| Compound | Symmetry | Functional | Remark | Result |
|---|---|---|---|---|
| NiSi (001) on Li3Sb (111) | - | ML-r2SCAN+rVV10 with HSE06 band edges | this method failed a lab check | Ec − EF at the interface 0.65 eV |
| KBa3Pt8 | R3m | ML-r2SCAN | - | B0 116 GPa |
| MoS2 monolayer/NbS2 | - | ML-r2SCAN+rVV10 | - | unrelaxed work of separation W_sep 0.32 J m⁻² |
| Fm-3m K2O(111) on F-43m BSb(110) | - | ML-r2SCAN+rVV10 with HSE06 band edges | - | valence band offset of K2O with respect to BSb -0.21 eV |